| Compound | Method | Remark | Valence offset (film less substrate) [eV] |
|---|---|---|---|
| film of PrSF (001) [P4/nmm] on AlAs (100) [F-43m], coincidence cell 2 | ML-r²SCAN+rVV10 with HSE06 band edges | 4f levels left out | -1.95 |
| film of WSe2 (0001) [P63/mmc] on SrZrO3 (010) [Pnma] | ML-r²SCAN+rVV10 with HSE06 band edges | - | 1.48 |
| R-3m Ca2PI(10-14) on F-43m NbFeSb(110) | ML-r²SCAN+rVV10 with HSE06 band edges | - | -1.01 |
| I-42m Cu2WS4(001) on P63/mmc MoTe2(0001), fit 2 | ML-r²SCAN+rVV10 with HSE06 band edges | - | -1.17 |
| film of Na2Te (110) [Fm-3m] on Sr2Nb2O7 (010) [Cmc21] | ML-r²SCAN+rVV10 with HSE06 band edges | - | 2.70 |
| film of ZnSe (110) [F-43m] on BeSe (110) [F-43m] | ML-r²SCAN+rVV10 with HSE06 band edges | - | 0.12 |
| film of AgInTe2 (001) [I-42d] on SrTe (100) [Fm-3m] | ML-r²SCAN+rVV10 with HSE06 band edges | - | 0.07 |
| film of CsICl2 (10-11) [R-3m] on CaS (100) [Fm-3m] | ML-r²SCAN+rVV10 with HSE06 band edges | - | -1.24 |